Estimated by a model fitted to DFT

Formula, Case, Method, Remark, Result
alpha-Al2O3, C_Al substitutional defect adjacent to the Fe-on-Al substitution, ML-predicted HSE06, shallow levels aren't counted, distance of the -2/-4 level below the conduction band 1.8 eV
polar orthorhombic HfO2, complex of Si replacing an O atom and a Li interstitial, surrogate HSE06, -, binding energy (positive if they attract) (between neutral defects) 2.85 eV